In place of calculations or measurements, all entries below give a machine-learned model's estimate of what the named method would yield. Some random noise has been added.

The short answer is that the ML-estimated r2SCAN bulk-to-interface segregation energy for a single Pt interstitial where Nb3Rh (relaxed from COD 1538197) meets Si(001) (remark: an idealized interface) is -2.0 eV.
For the interfacial segregation energy (energy at the preferred interface site, taking the semiconductor interior as zero) for N at a site normally held by Si at an interface site in the V3Ir/Si(001) stack (remark: an idealized interface), the ML-estimated r2SCAN value is -2.3 eV.
The table lists the ML-estimated HSE06 neutral-pair binding energy (positive when the pair is more stable than its separate neutral parts) for a defect pair in SiGe with Ag at a site normally held by Ge next to S occupying one Si site as 2.45 eV.
Using ML-estimated r2SCAN, we find that the interfacial segregation energy (energy at the preferred interface site, taking the semiconductor interior as zero) for one In atom in place of a host Ge atom at the junction of ScGe and Ge(111) (remark: an idealized interface) is -0.47 eV.
The ML-estimated HSE06 number for the pair binding strength (energy by which the neutral pair lies below its separate neutral constituents) of the 1NN complex of Se on the O sublattice with Pt substituting for La in hexagonal La2O3 is 1.37 eV.
The ML-estimated r2SCAN number for the dopant segregation energy of an interface between AuZn and Si(110) containing Mg on the Si sublattice (remark: an idealized interface) is -2.88 eV.
Estimated relaxed film-substrate work of separation for an interface holding 7.3e14 atoms/cm² of N between Al(111) and molybdenum disilicide-type MoSi2(001) (remark: this method has passed no lab check, and failed one on pairs that react) (ML-estimated r2SCAN+rVV10): 1.9 J/m2.
The ML-estimated HSE06 result for the binding energy (energy released when two neutral defects form a neutral pair) of one O atom in an interstitial position and one C atom in place of a host Hf atom in adjacent positions in the HfO2 (Pca21) lattice is 0.50 eV.
We consider LaGe (relaxed from COD 7222537) on Si(110) with one Al atom in an interstitial position at the interface (remark: an idealized interface), for which the ML-estimated r2SCAN bulk-to-interface transfer energy (dopant energy at the best interface site minus that in the semiconductor) is -2.37 eV.
As for the CuPd(110)/PbF2(111) (fluorite structure) junction incorporating 9.2e14 B atoms per square centimetre (remark: not checked against measurements), the relaxed work of adhesion with ML-estimated r2SCAN comes out at 0.5 J/m².
When an extra Mo atom between lattice sites and a single Ca atom replacing Ga in adjacent positions in the InGaAs2 lattice is treated with ML-estimated HSE06, the association energy (energy released on pairing, with all species neutral) is 1.0 eV.
The ML-estimated r2SCAN number for the separation energy per unit area (after relaxation, impurity kept on the side that minimizes the energy) of the Nb(110)/wurtzite-type GaN(10-10) interface with C at 1/2 monolayer coverage (remark: not checked against measurements) is 1.8 J/m².
In this work, the interstitial trapping energy (energy before capture minus energy after, neutral charge states throughout) for the complex formed when an extra Co atom between lattice sites joins a vacant site bordered by two S in substitutional positions in Ge at the ML-estimated HSE06 level is 2.91 eV.
The table lists the ML-estimated r2SCAN relaxed work of separation for the In(101)/fluorite-type NiSi2(110) interface after the addition of C at a coverage of 0.90 ML (remark: not checked against measurements) as 0.7 J/m².
For the pair binding energy of the nearest-neighbour configuration of Au occupying one W site and the Cu adatom in monolayer WS2 (remark: all defects neutral), ML-estimated HSE06 yields 3.0 eV.
For reference, the ML-estimated HSE06 pair binding energy (energy of the isolated neutral defects minus that of the neutral pair) for a single Re atom replacing Hf as a nearest neighbour of the Hf vacancy in Hf0.5Zr0.5O2 in hafnia's polar orthorhombic form, with Hf and Zr in alternate (001) planes is 2.5 eV.
